- I4/mmm Ca4As2O(001) on Pnma GeSe(100): ML-r2SCAN+rVV10 with HSE06 band edges valence band offset (Ca₄As₂O relative to GeSe) 0.1 eV